Machine-learning estimates, not calculations

ML-estimated r2SCAN+rVV10 predicts that WB(001) (I4₁/amd) on top of MoB₂(101̄4) (R3̄m) has a work of separation W_sep of 3.62 J/m².
ML-estimated r2SCAN+rVV10 predicts that Nd₂O₃(011̄1) (P3̄m1) on top of HgF₂(111) (Fm3̄m) has a work of separation W_sep of 2.12 J/m².